Machine-learning estimates, not calculations

compound & theory & work of separation [J/m²] \\
\hline
Cmcm CaTi$_2$O$_4$(021) on top of P6$_3$/mmc Re(10$\bar{1}$0) & ML-predicted r²SCAN+rVV10 & 3.48 \\